Predictions of a model fitted to DFT for possibly hypothetical materials:

MgHgZn2S4 (space group I-4)
functional: ML-DFT (r2SCAN)
electronic contribution to the dielectric constant from r2SCAN: 5.52